| Crystal | Space group | System | Functional | Result |
|---|---|---|---|---|
| Bi2MnNiO6 | R3 | 300 K | ML-r²SCAN+U | κ_L (isotopically pure) 3.5 W/m·K |
| MgZnO2 | P4/mmm | temperature: 300 | ML-r2SCAN | isotopically pure average lattice thermal conductivity at 300 K (r2SCAN, BTE) 18.3 W/m·K |
| olivine-type LiMgAsO4 | - | 300 K | ML-r2SCAN | κ_L (isotopically pure) 3.9 W/m·K |
| KAl5S8 | C2/m | - | ML-r²SCAN+rVV10 | isotopically pure average lattice thermal conductivity at 300 K (r2SCAN, BTE) 2.25 W/m·K |
| AlIn2GaTe2Se4 | P-1 | 300 K | ML-r2SCAN | κ_L (isotopically pure) 2.02 W/m·K |
| Ca2Mg2CuP3 | C2/c | temperature: 300 | ML-r2SCAN | isotopically pure average lattice thermal conductivity at 300 K (r2SCAN, BTE) 3.19 W/m·K |
| Ba2MnNbFe15O22 | P2_1/c | 300 K | ML-r²SCAN+U | κ_L (isotopically pure) 2.42 W/m·K |
| La2BeO4 | P21/c | at 300 K | ML-r²SCAN+U | κ_L (isotopically pure) 2.36 W/m·K |
| Ga2GeO5 | C2/c | temperature: 300 | ML-r2SCAN | isotopically pure average lattice thermal conductivity at 300 K (r2SCAN, BTE) 8.0 W/m·K |
| Ba3O4 | P31m | - | ML-r²SCAN+rVV10 | isotopically pure average lattice thermal conductivity at 300 K (r2SCAN, BTE) 1.64 W/m·K |
| AgTlTeS3 | P2_1/m | 300 K | ML-r2SCAN | κ_L (isotopically pure) 0.47 W/m·K |
| Bi7IrF12 | R-3 | - | ML-r2SCAN | isotopically pure average lattice thermal conductivity at 300 K (r2SCAN, BTE) 0.72 W/m·K |
| AgAuFe2Se4 | Pa-3 | temperature: 300 | ML-r²SCAN+rVV10 | isotopically pure average lattice thermal conductivity at 300 K (r2SCAN, BTE) 0.53 W/m·K |
| La2P4O13 | C222_1 | - | ML-r2SCAN | isotopically pure average lattice thermal conductivity at 300 K (r2SCAN, BTE) 1.30 W/m·K |
| BaBi3O4SeI | P4/nmm | - | ML-r2SCAN | isotopically pure average lattice thermal conductivity at 300 K (r2SCAN, BTE) 2.20 W/m·K |
| CuSi2P3 | Cc | - | ML-r²SCAN+rVV10 | isotopically pure average lattice thermal conductivity at 300 K (r2SCAN, BTE) 26.3 W/m·K |
| Na3TiSnAu3O10 | C2/m | 300 K | ML-r2SCAN | κ_L (isotopically pure) 5.2 W/m·K |
| Cu2MoO6 | P4_2/mnm | - | ML-r2SCAN | isotopically pure average lattice thermal conductivity at 300 K (r2SCAN, BTE) 9.7 W/m·K |
| Ca4ZnO5 | C2/m | 300 K | ML-r²SCAN+U | κ_L (isotopically pure) 3.00 W/m·K |
| K2NaGaAs2 | Ibam | 300 K | ML-r²SCAN+rVV10 | κ_L (isotopically pure) 2.04 W/m·K |
| Ba2BiAlTe5 | Pca2_1 | 300 K | ML-r²SCAN+rVV10 | κ_L (isotopically pure) 0.69 W/m·K |
| Ba2CePtO6 | Fm-3m | at 300 K | ML-r²SCAN+U | κ_L (isotopically pure) 5.8 W/m·K |
| MgZn2WN4 | I-42m | at 300 K | ML-r2SCAN | κ_L (isotopically pure) 41 W/m·K |
| Ni5Al6O14 | Pmma | - | ML-r2SCAN | isotopically pure average lattice thermal conductivity at 300 K (r2SCAN, BTE) 19.0 W/m·K |